crystal, space group, theory, result
Mn₅Ta₄Zr, "P4/mmm, no. 123", ML-DFT (r2SCAN), elastic constant (C13) 119 GPa
CsUO₅SeCl, "P2₁/c, no. 14", ML-DFT (r2SCAN), distance to the next valence band 0.003 eV
Ti₂IrTe₆, "C2/m, no. 12", ML-DFT (r2SCAN), predicted band gap with spin-orbit coupling 0.00 eV
PdRhLa, "Imma, no. 74", ML-DFT (r2SCAN), elastic constant (C33) 177 GPa